# Machine-learning estimates for real and hypothetical materials (not calculations)

ML-DFT-HSE06 run on ZnGaON (Pca21, No. 29), oxygen-site bromine (BrO) (remark: further charges may be stable) finished: acceptor ionization energy (0/−1) = 3.01 eV